Surrogate-model predictions for real and hypothetical materials (not calculations).

1. amorphous Si94Al6 oxynitride with 12% N: ML-HSE06 hybrid DFT (remark: a learned potential made the glass) estimated gap with tail states 5.27 eV